compound & space group & system & theory & result \\
\hline
bismuth orthophosphate (BiPO$_4$) & No. 141 & Bi diffusing interstitially, ion charge: 3, path: the easiest & ML-HSE06 on a learned potential's paths & migration barrier 0.92 eV \\
RbTa(PO$_4$)$_2$ & No. 12 & - & ML-HSE06 & electronic permittivity 2.63 \\